At the ML-r2SCAN with HSE06 band edges level, the TaNi3/InAlAs2(001) interface (remark: this method failed a lab check) shows an electron barrier of 0.65 eV.

According to ML-r2SCAN with HSE06 band edges, TaIr on BAs(001) (remark: this method failed a lab check) has an electron barrier of 1.25 eV.